Neural-network predictions.

| Compound | Symmetry | System | Theory | Remark | Result |
|---|---|---|---|---|---|
| PaO(BO3) | Amm2 | at 300 K | ML-DFT (r2SCAN) | - | lattice thermal conductivity along [001] 3.38 W m-1 K-1 |
| amorphous Mo67Si33 oxide | - | - | ML-r²SCAN+rVV10 | a learned potential made the glass | average distance between bonded atoms 1.814 Å |
| Sn (101) [I4$_{1}$/amd]/SrNbO$_{3}$ (010) [Pnma] interface | - | - | ML-r²SCAN+rVV10 | - | contact potential V$_{c}$ 2.23 eV |
| B$_{2}$S$_{3}$ | C2/m, monoclinic | - | ML-DFT (r2SCAN) | - | elastic modulus (E) 35.2 GPa |
| Y$_{3}$Ga$_{2}$Al$_{7}$ | Cmmm, orthorhombic | - | ML-DFT (r2SCAN) | - | −ε′/ε″ (633 nm) 0.06 |
| SrBe$_{2}$Ge$_{2}$O$_{7}$ | Pmn2$_{1}$, orthorhombic | - | ML-r²SCAN shifted to the HSE06 gap | - | n (E ∥ c, λ = 589 nm) 1.74 |
| CsLiYBr$_{5}$ | P3m1, trigonal | - | ML-r²SCAN+rVV10 | - | theoretical minimum κ$_{L}$ 0.270 W m-1 K-1 |
| MnAl2V3Zn6 | C2/m | - | ML-DFT (r2SCAN) | - | real dielectric function ε$_{1}$(633 nm) 6.4 |
| SrCu2 | P-3 | - | ML-DFT (r2SCAN) | - | inverse volume compressibility 46 GPa |
| Na$_{3}$NbS$_{4}$ (110) | Fdd2, orthorhombic | from the bulk band edges | ML-DFT (r2SCAN) | - | electron affinity (EA) 3.28 eV |
| Ni2In2O5 | C2/c | - | ML-hybrid DFT (HSE06) | - | volume 11.4 A^3/atom |
| ordered CdTe$_{0.75}$S$_{0.25}$ | P6$_{4}$22, hexagonal | - | ML-r²SCAN+rVV10 | - | mass density 5.98 g/cm3 |